Surrogate-model predictions

surrogate r²SCAN run on monoclinic HfO2 (space group P21/c, monoclinic), In_i diffusion, q = +3 finished: migration barrier = 2.35 eV
ML-predicted r²SCAN run on gallium antimonide GaSb, C_i diffusion, q = -2 finished: migration barrier = 0.93 eV
estimated HSE run on Ge (space group Fd-3m), Sb migration by the vacancy mechanism, diamond-cubic, on Ge's site, paired with a vacancy of Ge, charge -2 finished: migration barrier = 0.92 eV
ML-predicted r²SCAN run on diamond-cubic C (space group Fd-3m, cubic), diffusion of the Ba_C-v_C complex, q = -2 finished: migration barrier = 8.09 eV
estimated r²SCAN run on cuprite Cu2O (space group Pn-3m, cubic), P_i diffusion, q = +5 finished: migration barrier = 1.63 eV
estimated HSE run on garnet Al5Y3O12 (space group Ia-3d, cubic), Cr_i diffusion, q = +1 finished: migration barrier = 0.65 eV
ML-estimated r²SCAN run on Si (space group Fd-3m), As migration by the vacancy mechanism, diamond-cubic, on Si's site, paired with a vacancy of Si, charge +1 finished: migration barrier = 1.18 eV
ML-estimated r²SCAN run on 4H-SiC (space group P63mc, hexagonal), diffusion of the As_Si-v_Si complex, q = 0 finished: migration barrier = 4.69 eV
ML-predicted r²SCAN run on rutile GeO2 (space group P42/mnm, tetragonal), Sb_i diffusion, q = +1 finished: migration barrier = 0.88 eV
estimated r²SCAN run on β-Si3N4 (space group P63/m, hexagonal), In_i diffusion, q = +3 finished: migration barrier = 0.18 eV
ML-r²SCAN run on zircon-type ZrSiO4 (space group I41/amd, tetragonal), Se_i diffusion, q = 0 finished: migration barrier = 0.33 eV
ML-estimated HSE run on aluminum nitride AlN, Co_i diffusion, q = +2 finished: migration barrier = 1.67 eV
ML-predicted r²SCAN run on θ-Al2O3 (space group C2/m, monoclinic), Ag_i diffusion, q = +2 finished: migration barrier = 0.53 eV
estimated r²SCAN run on fluorite-type CoSi2 (space group Fm-3m, cubic), diffusion of the Nb_Si-v_Si complex finished: migration barrier = 2.03 eV
ML-HSE run on zinc telluride ZnTe, diffusion of the Si_Zn-v_Zn complex, q = -2 finished: migration barrier = 1.8 eV
estimated r²SCAN run on WS2 (space group P63/mmc), As migration by the interstitial mechanism, bulk 2H, charge +1 finished: migration barrier = 0.83 eV
surrogate HSE run on BeO (space group P63mc), In migration by the interstitial mechanism, wurtzite, charge +3 finished: migration barrier = 1.89 eV
surrogate r²SCAN run on zinc oxide ZnO, N_i diffusion, q = -1 finished: migration barrier = 1.54 eV
estimated HSE run on fluorite-type CaF2 (space group Fm-3m, cubic), Au_i diffusion, q = +1 finished: migration barrier = 1.27 eV
ML-estimated HSE run on ZrO2 (space group P42/nmc), S migration by the interstitial mechanism, tetragonal, charge -2 finished: migration barrier = 1.28 eV
surrogate r²SCAN run on Y2O3 (space group Ia-3), S migration by the interstitial mechanism, bixbyite, charge -2 finished: migration barrier = 1.7 eV
ML-estimated HSE run on rutile TiO2 (space group P42/mnm, tetragonal), W_i diffusion, q = +2 finished: migration barrier = 1.82 eV
ML-r²SCAN run on zinc-blende BAs (space group F-43m, cubic), Cu_i diffusion, q = 0 finished: migration barrier = 0.94 eV
ML-predicted r²SCAN run on aluminum arsenide AlAs, Ge_i diffusion, q = 0 finished: migration barrier = 0.97 eV